CuZnS2O8 (space group C2/m) | ML-hybrid DFT (HSE06) | αe 12.8 Å³ per formula unit
CuNb2O6 (space group P-1) | ML-hybrid DFT (HSE06) | αe 14.1 Å³ per formula unit
barium bromide phosphate (space group P6_3/m) | ML-hybrid DFT (HSE06) | αe 34.5 Å³ per formula unit
Ba2GeSe3 (space group Immm) | ML-hybrid DFT (HSE06) | αe 30.9 Å³ per formula unit
Mn2Si3MoP2O15 (space group P63mc) | ML-r²SCAN+U and HSE06 | αe 29.3 Å³ per formula unit
SnCoF6 (space group Ibca) | ML-r²SCAN+U and HSE06 | αe 7.3 Å³ per formula unit
Ca2RhO3Cl (space group P4/nmm) | ML-r²SCAN+U+rVV10 and HSE06 | αe 13.3 Å³ per formula unit
C2H12F6N2O6As2Th2 (space group P-1) | ML-r²SCAN+rVV10 and HSE06 | αe 15.2 Å³ per formula unit